# ML estimates for known or invented materials (not simulated directly)

1L Bi2Te3 contacted by Rh(110)
functional: ML-r2SCAN+rVV10
unrelaxed work of separation: 3.3 J/m²

GaCoBrCl4 (space group P-1, #2)
functional: ML-r2SCAN+U+rVV10
electron effective mass: 35 electron masses

La7Sc6Cr3O24 (space group P-1), neutral O vacancy, O-rich
functional: ML-r²SCAN
formation energy: 6.1 eV

Sr6CrMo3H27 (strontium chromium molybdenum hydride) (space group P21/m, #11), temperature: 300 K
functional: ML-r²SCAN
isotopically pure lattice thermal conductivity: 3.1 W/(m K)

Ir2Bi2O7 (iridium bismuth oxide) (space group C2/m, #12), (11-1) slab
functional: ML-r2SCAN+U
surface energy: 0.7 J/m²

stack with a mixed oxide of gadolinium (50%) and ytterbium (50%) between amorphous SiO2 and amorphous HfO2 at a coverage of 3.6×10¹⁴ cations/cm²
functional: ML-r²SCAN
remark: a learned potential made the glass; this method failed a lab check; the HfO2 is largely crystalline
threshold shift: -0.37 V

CdTi2O5 (space group Pnma)
functional: ML-r2SCAN+U
shear modulus: 53 GPa

RbAlBr3 (space group P21/c), (011) surface
functional: ML-r2SCAN+rVV10
ionization energy: 5.9 eV

Cu6Zn3Sn3Te4S8 (space group Cm), Mg on Cu's site
functional: an ML model of the study of a defect (r2SCAN, against HSE06's band edges)
remark: further charges may be stable
defect's formation energy in mid-gap, under the growth that favours it: 0.7 eV

GaAs/In0.125Al0.0625Ga0.8125As0.3125P0.6875 heterojunction, (001) orientation, at the in-plane lattice constant of GaAs
functional: ML-HSE06 + SOC
remark: this method failed a lab check
hole barrier from the first layer into the second: 0.3 eV

LiCl(110) with an Ag(111) overlayer
functional: ML-r2SCAN+rVV10 with HSE06 band edges
electron barrier: 3.9 eV

In2Zr4NdSi2N11 (space group I-42m, #121)
functional: ML-r²SCAN
formation energy: -1.3 eV per atom